Crystal, Theory, Remark, Result
Al0.63Si0.23Y0.14O1.497N0.079 glass, ML-DFT-HSE06, a learned potential made the glass, predicted band gap including tail states 4.9 eV
Ta0.48Y0.29Si0.23O1.576N0.346 glass, ML-DFT-HSE06, a learned potential made the glass, predicted band gap including tail states 4.0 eV
Sn15Ge9Sb5Se57S14 glass (at.%), ML-DFT-HSE06, a learned potential made the glass, predicted band gap excluding tail states 1.9 eV
amorphous Si₂₇.₆Mg₃.₈Ta₂.₇O₆₅.₉, ML-DFT-HSE06, a learned potential made the glass, predicted band gap including tail states 5.2 eV
Ga21Bi15As27Se37 glass (at.%), ML-DFT-HSE06, a learned potential made the glass, predicted band gap excluding tail states 1.8 eV
(SiO2)0.595(La2O3)0.19(MgO)0.214 glass, ML-DFT-r2SCAN, a learned potential made the glass, predicted band gap including tail states 4.5 eV
amorphous Mg47Y34Si10Sr9 oxide, ML-DFT-r2SCAN, a learned potential made the glass, predicted band gap including tail states 3.9 eV
amorphous S19Ge15As10Te47Se9, ML-r2SCAN+D3, a learned potential made the glass, predicted band gap excluding tail states 1.2 eV
Ga13Ge25Sb30Se32 glass (at.%), ML-r2SCAN+D3, a learned potential made the glass, predicted band gap excluding tail states 1.2 eV
Si0.72Ba0.17Ti0.07Ta0.04O1.278N0.382 glass, ML-DFT-r2SCAN, a learned potential made the glass, predicted band gap including tail states 2.5 eV
(MgO)0.635(TiO2)0.18(SiO2)0.127(Ta2O5)0.058 glass, ML-DFT-HSE06, a learned potential made the glass, predicted band gap including tail states 4.6 eV
amorphous As87Al13 oxide, ML-DFT-r2SCAN, a learned potential made the glass, predicted band gap including tail states 3.3 eV
(MgO)0.744(Al2O3)0.163(SiO2)0.093 glass, ML-DFT-r2SCAN, a learned potential made the glass, predicted band gap including tail states 3.7 eV
Ta0.48Si0.44Y0.08O1.29N0.607 glass, ML-DFT-r2SCAN, a learned potential made the glass, predicted band gap including tail states 2.6 eV
Ge10As24Te20S46 glass (at.%), ML-r2SCAN+D3, a learned potential made the glass, predicted band gap excluding tail states 1.6 eV
amorphous Si49Co44Ta7 oxynitride with 14% N, ML-DFT-HSE06, a learned potential made the glass, predicted band gap including tail states 3.9 eV
Ga17Ge23Se6S54 glass (at.%), ML-r2SCAN+D3, a learned potential made the glass, predicted band gap excluding tail states 2.1 eV
(SiO2)0.895(Al2O3)0.105 glass, ML-DFT-HSE06, a learned potential made the glass, predicted band gap including tail states 6.1 eV
amorphous Si53Sc30La17 oxide, ML-DFT-r2SCAN, a learned potential made the glass, predicted band gap including tail states 4.4 eV
(Al2O3)0.622(SiO2)0.319(Ta2O5)0.059 glass, ML-DFT-r2SCAN, a learned potential made the glass, predicted band gap including tail states 4.1 eV
amorphous Si50Ti43Al7 oxynitride with 24% N, ML-DFT-r2SCAN, a learned potential made the glass, predicted band gap including tail states 2.1 eV
Ta0.45Si0.37Ti0.18O1.136N0.726 glass, ML-DFT-HSE06, a learned potential made the glass, predicted band gap including tail states 3.0 eV
Ge9As27Te47Se17 glass (at.%), ML-r2SCAN+D3, a learned potential made the glass, predicted band gap excluding tail states 1.1 eV
amorphous Sb71La29 oxynitride with 7% N, ML-DFT-HSE06, a learned potential made the glass, predicted band gap including tail states 3.5 eV